Surrogate-model predictions

When a film of cubic Cu(100) on rhombohedral CaPdF6(10-11) is calculated with estimated r2SCAN+rVV10 (remark: this method failed a lab check: work of separation), the work of separation is 2.47 J m-2.
We ran estimated r2SCAN+rVV10 on a film of Al(001) on anti-CdI2-type Nb2C(0001) (remark: this method has passed no lab check, and failed one on pairs that react) and found that its work of separation is 4.3 J m-2.
We ran estimated r2SCAN+rVV10 on a film of hexagonal MoSe2(0001) on hexagonal TlInS2(0001) and found that its work of separation is 0.25 J m-2.
We ran estimated r2SCAN+rVV10 on a film of orthorhombic Cs2S(001) on orthorhombic FeAs2(010) and found that its work of separation is 0.43 J m-2.
We ran estimated r2SCAN+rVV10 on a film of cubic TiIr3(110) on cubic Co2FeAl(110) and found that its work of separation is 5.05 J m-2.
When a film of hexagonal HfB2(10-11) on cubic Li3Sb(110) is calculated with estimated r2SCAN+rVV10 (remark: this method failed a lab check: work of separation), the work of separation is 1.88 J m-2.
We ran estimated r2SCAN+rVV10 on a film of tetragonal WB(001) on tetragonal Ba4As2O(001) (remark: this method failed a lab check: work of separation) and found that its work of separation is 0.96 J m-2.
When a film of Tl(0001) on fluorite-type SrF2(110) is calculated with estimated r2SCAN+rVV10 (remark: this method failed a lab check: a work of adhesion's change between two substrates), the work of separation is 0.34 J m-2.
When Pa-3 PdAs2(111) on Fm-3m GeTe(111) is calculated with estimated r2SCAN+rVV10 (remark: this method failed a lab check: work of separation), the work of separation is 1.3 J m-2.
When a film of cubic ThRh3(111) on cubic CoAl(100) is calculated with estimated r2SCAN+rVV10, the work of separation is 4.37 J m-2.
When a film of cubic BaMoO3(110) on cubic ZnSe(110) is calculated with estimated r2SCAN+rVV10 (remark: this method failed a lab check: work of separation), the work of separation is 1.04 J m-2.
We ran estimated r2SCAN+rVV10 on a film of cubic Co2FeAl(111) on tetragonal Ti4O5(100) and found that its work of separation is 4.22 J m-2.